# A fitted model's guesses for real and hypothetical materials (not calculations)

With ML-DFT (r2SCAN), we obtain for a Mg7GeN6(110) slab (Pmn2_1, orthorhombic) an E_vac − E_VBM of 3.51 eV.

Calculations on a BiGa(211) slab (Pm-3m, cubic) with ML-r²SCAN+rVV10 yield a work function Φ of 4.34 eV.

With ML-r²SCAN+U+rVV10 and PBEsol+U, we obtain for Cs2FeI4 (P2_1/m, monoclinic) an electronic dielectric constant of 3.57.

With ML-DFT (r2SCAN), we obtain for MgCrV3S8 (R3m) a mean linear CTE at 300 K of 9.0 ppm/°C.